Estimates from a network trained on simulations for known or invented materials (not simulated directly)

* Na2CrCoF12 in P4_2/mcm: ML-r2SCAN+U conduction-band effective mass 21.6 m0
* In3BS6 in R-3: ML-r2SCAN conduction-band effective mass 0.240 m0
* Si12H30Br3CoN6 in R-3: ML-r2SCAN+rVV10 conduction-band effective mass 10.9 m0
* Cs2Ga2Y2O7 in P-1: ML-r2SCAN conduction-band effective mass 0.45 m0
* Na3AmCl6 in R3: ML-r2SCAN+rVV10 conduction-band effective mass 21.6 m0
* K10Rb3Na2Y5V10O40 in P1: ML-r2SCAN conduction-band effective mass 9.7 m0
* Sn10TeSeS8 in P6_3: ML-r2SCAN+rVV10 conduction-band effective mass 0.46 m0
* SrAc4Ti3TcSnO17 in P-1: ML-r2SCAN conduction-band effective mass 2.29 m0
* gadolinium titanium niobate in Pnc2: ML-r2SCAN conduction-band effective mass 5.2 m0
* Ca2ZnN2 in I4/mmm: ML-r2SCAN conduction-band effective mass 1.19 m0
* Na3YbGdSiI10 in P1: ML-r2SCAN+rVV10 conduction-band effective mass 3.4 m0
* ordered Zr0.75Ti0.25O2 in P4_2/nmc: ML-r2SCAN conduction-band effective mass 2.40 m0
* rubidium tetrabromoaurate(III) in Pnna: ML-r2SCAN conduction-band effective mass 1.87 m0
* Hf2Tl4In5I17 in I4: ML-r2SCAN+rVV10 conduction-band effective mass 1.81 m0
* Ca3Cr5Cu3Ag2Te3S10 in I222: ML-r2SCAN conduction-band effective mass 2.31 m0
* RbKGa2Cl8 in R-3: ML-r2SCAN+rVV10 conduction-band effective mass 0.56 m0